Estimated by a model fitted to DFT

Task: estimate the surrogate HSE06 result for the copper–titanium complex (Cu_i–Ti_Si) in 4H-SiC (P6_3mc) (remark: shallow levels aren't counted).
Answer: (+/0) level relative to the valence band maximum 2.4 eV